# A fitted model's guesses (not first-principles results)

Task: estimate the ML-r²SCAN+rVV10 result for amorphous Hf55P45 oxynitride with 13% N (remark: a learned potential made the glass).
Answer: Young's modulus 101 GPa

Task: estimate the ML-r²SCAN result for amorphous Co61B25Ti14 (remark: a learned potential made the glass; the modulus is about 15% above a fully relaxed glass's).
Answer: Young's modulus 193 GPa

Task: estimate the ML-r²SCAN+rVV10 result for Al₂O₃-La₂O₃ glass (molar ratio 73:27) (remark: a learned potential made the glass).
Answer: Young's modulus 112 GPa

Task: estimate the ML-r²SCAN+rVV10 result for Se₆₀As₂₉Bi₁₁ glass (remark: a learned potential made the glass).
Answer: Young's modulus 16.5 GPa

Q: What does ML-r²SCAN+rVV10 give for SiO₂-doped ZrO₂ glass (5 mol% SiO₂) (remark: a learned potential made the glass)?
A: The Young's modulus is 137 GPa.

Task: estimate the ML-r²SCAN+rVV10 result for TiO₂-La₂O₃-Ta₂O₅ glass (molar ratio 87:9.6:3.4) (remark: a learned potential made the glass).
Answer: Young's modulus 113 GPa

Task: estimate the ML-r²SCAN+rVV10 result for Se₄₇C₄₂Ge₇Sb₄ glass (remark: a learned potential made the glass).
Answer: Young's modulus 29.5 GPa

Task: estimate the ML-r²SCAN+rVV10 result for amorphous Si66Y17Al17 oxide (remark: a learned potential made the glass).
Answer: Young's modulus 79 GPa

Task: estimate the ML-r²SCAN+rVV10 result for B₂O₃-MgO-GeO₂ glass (molar ratio 38.9:31.9:29.2) (remark: a learned potential made the glass).
Answer: Young's modulus 57 GPa

Task: estimate the ML-r²SCAN+rVV10 result for Sb₅₁Se₃₇Ge₁₂ glass (remark: a learned potential made the glass).
Answer: Young's modulus 26.3 GPa

Q: What does ML-r²SCAN+rVV10 give for Se₇₅Te₁₈Ge₇ glass (remark: a learned potential made the glass)?
A: The Young's modulus is 13.9 GPa.

Q: What does ML-r²SCAN give for glassy Mg₄₅Co₂₉B₁₅Zr₁₁ (remark: a learned potential made the glass; the modulus is about 15% above a fully relaxed glass's)?
A: The Young's modulus is 74 GPa.

Q: What does ML-r²SCAN+rVV10 give for B₂O₃-Ta₂O₅-HfO₂-SiO₂ glass (molar ratio 26.7:21.5:35.6:16.3) (remark: a learned potential made the glass)?
A: The Young's modulus is 75 GPa.

Task: estimate the ML-r²SCAN+rVV10 result for HfO₂-TiO₂-Ta₂O₅ glass (molar ratio 48.4:46.3:5.3) (remark: a learned potential made the glass).
Answer: Young's modulus 131 GPa

Q: What does ML-r²SCAN give for amorphous Ta65Nb20P15 (remark: a learned potential made the glass; the modulus is about 15% above a fully relaxed glass's)?
A: The Young's modulus is 167 GPa.

Q: What does ML-r²SCAN+rVV10 give for HfO₂-Ta₂O₅ glass (molar ratio 78:22) (remark: a learned potential made the glass)?
A: The Young's modulus is 130 GPa.

Task: estimate the ML-r²SCAN+rVV10 result for Ta₂O₅-La₂O₃ glass (molar ratio 71:29) (remark: a learned potential made the glass).
Answer: Young's modulus 85 GPa

Task: estimate the ML-r²SCAN+rVV10 result for P₂O₅-GeO₂-CaO-TeO₂ glass (molar ratio 22:32.9:30.5:14.6) (remark: a learned potential made the glass).
Answer: Young's modulus 53 GPa

Task: estimate the ML-r²SCAN+rVV10 result for amorphous B87Bi13 oxide (remark: a learned potential made the glass).
Answer: Young's modulus 37.4 GPa

Q: What does ML-r²SCAN+rVV10 give for Se₅₆As₂₄Ge₂₀ glass (remark: a learned potential made the glass)?
A: The Young's modulus is 17.2 GPa.

Q: What does ML-r²SCAN give for glassy Fe₆₄Co₂₅B₁₁ (remark: a learned potential made the glass; the modulus is about 15% above a fully relaxed glass's)?
A: The Young's modulus is 160 GPa.

Q: What does ML-r²SCAN give for glassy Zr₄₄Si₃₂Ta₁₅Ti₉ (remark: a learned potential made the glass; the modulus is about 15% above a fully relaxed glass's)?
A: The Young's modulus is 138 GPa.

Q: What does ML-r²SCAN+rVV10 give for amorphous Si78Zr13Li9 oxynitride with 17% N (remark: a learned potential made the glass)?
A: The Young's modulus is 91 GPa.

Q: What does ML-r²SCAN+rVV10 give for Te₇₂Sb₁₉Se₉ glass (remark: a learned potential made the glass)?
A: The Young's modulus is 20.2 GPa.

Task: estimate the ML-r²SCAN+rVV10 result for Ta₂O₅-Y₂O₃-HfO₂-Al₂O₃ glass (molar ratio 35.3:29.3:27.6:7.8) (remark: a learned potential made the glass).
Answer: Young's modulus 114 GPa

Q: What does ML-r²SCAN+rVV10 give for B₀.₃₂Al₀.₂₈Sr₀.₂₁Si₀.₁₉O₀.₇₁N₀.₅₂ glass (remark: a learned potential made the glass)?
A: The Young's modulus is 91 GPa.

Q: What does ML-r²SCAN+rVV10 give for ZrO₂-Nb₂O₅ glass (molar ratio 70.1:29.9) (remark: a learned potential made the glass)?
A: The Young's modulus is 107 GPa.

Task: estimate the ML-r²SCAN+rVV10 result for amorphous S83Hf9K8 oxide (remark: a learned potential made the glass).
Answer: Young's modulus 41.0 GPa

Q: What does ML-r²SCAN give for glassy Fe₇₀B₂₂Co₈ (remark: a learned potential made the glass; the modulus is about 15% above a fully relaxed glass's)?
A: The Young's modulus is 182 GPa.

Task: estimate the ML-r²SCAN+rVV10 result for B₂O₃-MgO-ZrO₂ glass (molar ratio 63.9:24.6:11.5) (remark: a learned potential made the glass).
Answer: Young's modulus 53 GPa

Task: estimate the ML-r²SCAN+rVV10 result for amorphous Ta40Ge21Te39 (remark: a learned potential made the glass).
Answer: Young's modulus 52.7 GPa

Q: What does ML-r²SCAN+rVV10 give for amorphous Ge42Si10Ta48 (remark: a learned potential made the glass)?
A: The Young's modulus is 139 GPa.